Estimates from a network trained on simulations for known or invented materials (not simulated directly).

[ML-DFT (r2SCAN)] AgAlNpMgBa₂O₉ [P1̄] (remark: without LO-TO splitting): highest optical phonon frequency at Γ = 776 1/cm
[ML-r2SCAN+rVV10] AlGaMgTe₄ [I4̄] (remark: without LO-TO splitting): highest optical phonon frequency at Γ = 321 1/cm
[ML-r2SCAN0] rhombohedral ULu₆O₁₂ (remark: without LO-TO splitting): highest optical phonon frequency at Γ = 767 1/cm
[ML-hybrid DFT (HSE06)] AlDy₃O₆ [Cmc2₁] (remark: without LO-TO splitting): highest optical phonon frequency at Γ = 770 1/cm
[ML-DFT (r2SCAN)] Cu₁₀Sb₂Te₁₃C₉ [P6̄2m] (remark: without LO-TO splitting): highest optical phonon frequency at Γ = 1305 1/cm
[ML-DFT (r2SCAN)] Ir₂MoRb₄S₈ [Pmn2₁] (remark: without LO-TO splitting): highest optical phonon frequency at Γ = 454 1/cm
[ML-DFT (r2SCAN)] FeMo3Se3 [P63/m] (remark: without LO-TO splitting): highest optical phonon frequency at Γ = 305 1/cm
[ML-DFT (r2SCAN)] Yb₃GeN₃ [R3̄] (remark: without LO-TO splitting): highest optical phonon frequency at Γ = 611 1/cm
[ML-DFT (r2SCAN)] CoFe₂ScC [P4/mmm] (remark: without LO-TO splitting): highest optical phonon frequency at Γ = 633 1/cm
[ML-hybrid DFT (HSE06)] BeCa₂P₂ [Cmc2₁] (remark: without LO-TO splitting): highest optical phonon frequency at Γ = 524 1/cm
[ML-r2SCANh] USrSi₃O₇ [P2₁/c] (remark: without LO-TO splitting): highest optical phonon frequency at Γ = 1079 1/cm
[ML-r2SCAN+rVV10] HgSrSe₂ [Pmc2₁] (remark: without LO-TO splitting): highest optical phonon frequency at Γ = 218 1/cm